Output of a DFT surrogate (not first-principles results).

HfO₁₀Si₂SnSr₂ (C222₁) by ML-r²SCAN -> ion-clamped dielectric constant 3.2